Estimated by a model fitted to DFT

Fm-3m YH2(110) on Fm-3m ErSb(100); estimated r²SCAN+rVV10; work of separation 1.34 J/m²
hexagonal NbN(101̄0)/KAuO₂(010) stack; estimated r²SCAN+rVV10 (remark: this method failed a lab check: work of separation); work of separation 0.45 J/m²
Fm-3m CoSi2(110) on P4/mmm TiAl(110); estimated r²SCAN+rVV10; work of separation 3.48 J/m²
P63/mmc Os(0001) on Pm-3n Nb3Sn(111); estimated r²SCAN+rVV10; work of separation 4.77 J/m²
P6/mmm YGa2(10-11) on P42/mnm TaO2(100); estimated r²SCAN+rVV10; work of separation 1.25 J/m²
cubic La(111)/PtSb(101̄0) stack; estimated r²SCAN+rVV10; work of separation 2.79 J/m²
P63/mmc Zr2InN(10-10) on Pm-3m LuPd(110); estimated r²SCAN+rVV10; work of separation 2.04 J/m²
Sr(001)/YVO₄(110); estimated r²SCAN+rVV10 (remark: this method failed a lab check: a work of adhesion's change between two substrates); work of separation 1.08 J/m²
KZnF₃(110)/AgI(110) stack; estimated r²SCAN+rVV10; work of separation 0.27 J/m²
Cmme Pb2OClF(111) on P-3m1 SrMg2As2(0001); estimated r²SCAN+rVV10; work of separation 0.99 J/m²
LaRh₂(100)/Pt(111) stack; estimated r²SCAN+rVV10; work of separation 3.75 J/m²
Rh(001) on WB(112) (α-MoB structure); estimated r²SCAN+rVV10 (remark: this method has passed no lab check, and failed one on pairs that react); work of separation 5.05 J/m²
FeSn(202̄1)/ScRh₃(110) stack; estimated r²SCAN+rVV10; work of separation 3.2 J/m²
MoGe₂(001)/MnF₂(100) stack; estimated r²SCAN+rVV10 (remark: this method failed a lab check: work of separation); work of separation 0.88 J/m²
Cu(110)/orthorhombic SrZrO₃(001) stack; estimated r²SCAN+rVV10 (remark: this method failed a lab check: work of separation); work of separation 1.19 J/m²
Fm-3m Ag(110) on P6/mmm La10Si8O3(10-10); estimated r²SCAN+rVV10; work of separation 1.89 J/m²
TiIr₃(100)/NbP(001) stack; estimated r²SCAN+rVV10; work of separation 5.48 J/m²
Nb(100)/AuSn₄(010) stack; estimated r²SCAN+rVV10; work of separation 3.06 J/m²
PtTe(0001)/W₂C(101) stack; estimated r²SCAN+rVV10; work of separation 2.31 J/m²
MnSb(101̄1)/CaSO₄(100) stack; estimated r²SCAN+rVV10 (remark: this method failed a lab check: work of separation); work of separation 0.48 J/m²
Sc(0001)/YF₃(010); estimated r²SCAN+rVV10 (remark: this method failed a lab check: a work of adhesion's change between two substrates); work of separation 1 J/m²
YGa₂(101̄1)/ZrNi₃(101̄0) stack; estimated r²SCAN+rVV10; work of separation 3.28 J/m²
GaSb(111)A/MgAl₂C₂(0001) stack; estimated r²SCAN+rVV10; work of separation 0.84 J/m²
P42/mnm TaO2(100) on P-6m2 MoC(10-11); estimated r²SCAN+rVV10; work of separation 2.75 J/m²
NbRu(111)/Dy(101̄0) stack; estimated r²SCAN+rVV10; work of separation 3.79 J/m²
P-4m2 InGaSb2(001) [zincblende (100)] on Immm Na2PtO2(010); estimated r²SCAN+rVV10; work of separation 0.87 J/m²
P-3m1 TiTe2(0001) on Pm-3m CoGa(110); estimated r²SCAN+rVV10; work of separation 0.85 J/m²
Pt₂Si₃(0001)/AlB2-type YSi₂(112̄0) stack; estimated r²SCAN+rVV10; work of separation 2.41 J/m²
Hf₂S(0001)/PdHg(111) stack; estimated r²SCAN+rVV10; work of separation 3.73 J/m²
TaNi₂(110)/Na₂O(110) stack; estimated r²SCAN+rVV10 (remark: this method failed a lab check: work of separation); work of separation 2.18 J/m²
Na₂Te(110)/RbI(100) stack; estimated r²SCAN+rVV10; work of separation 0.22 J/m²
RuAl(110)/MgWO₄(1̄11); estimated r²SCAN+rVV10 (remark: this method failed a lab check: a work of adhesion's change between two substrates); work of separation 1.24 J/m²